ML estimates for known or invented materials

When the CoAl(110)/SiC(110) (zinc blende type) interface is calculated with ML-r2SCAN+rVV10 (remark: this method failed a lab check), the interface separation energy is 3.30 J/m². When P42/nmc ZrO2(001) on R-3m CaUO4(01-12) is calculated with ML-r2SCAN+rVV10 (remark: this method failed a lab check), the work of separation per unit area is 1.89 J/m².